{"compound": "cubic Br6 Li1 Lu1 Rb2", "space_group": "No. 225", "system": "interchange of one Lu atom and one Rb atom, charge: 0", "method": "ML-r2SCAN+rVV10", "site-exchange energy for two neighboring atoms [eV]": 3.49}
{"compound": "hexagonal Be1 Nb1 Si1", "space_group": "No. 194", "system": "interchange of one Si atom and one Be atom, charge: 0", "method": "ML-r2SCAN", "site-exchange energy for two neighboring atoms [eV]": 1.27}
{"compound": "triclinic Ag2 Ca1 N4 O12", "space_group": "No. 2", "system": "interchange of one Ag atom and one Ca atom, charge: 0", "method": "ML-r2SCAN", "site-exchange energy for two neighboring atoms [eV]": 0.75}
{"compound": "orthorhombic silver gallium ditelluride", "space_group": "No. 19", "system": "interchange of one Ag atom and one Ga atom, charge: 0", "method": "ML-r2SCAN", "site-exchange energy for two neighboring atoms [eV]": 1.13}
{"compound": "orthorhombic Sb2 Sc5 Sn2", "space_group": "No. 64", "system": "interchange of one Sc atom and one Sn atom, charge: 0", "method": "ML-r2SCAN", "site-exchange energy for two neighboring atoms [eV]": 3.25}
{"compound": "orthorhombic Al2 Cu7 Sr3 Zn2", "space_group": "No. 38", "system": "interchange of one Sr atom and one Al atom, charge: 0", "method": "ML-r2SCAN", "site-exchange energy for two neighboring atoms [eV]": 1.87}
{"compound": "monoclinic F6 Sr2 Zn1", "space_group": "No. 14", "system": "interchange of one Zn atom and one Sr atom, charge: 0", "method": "ML-r2SCAN", "site-exchange energy for two neighboring atoms [eV]": 1.72}
{"compound": "orthorhombic As2 Ca1 Cd1 Sr1", "space_group": "No. 36", "system": "interchange of one Ca atom and one Sr atom, charge: 0", "method": "ML-r2SCAN+rVV10", "site-exchange energy for two neighboring atoms [eV]": 0.45}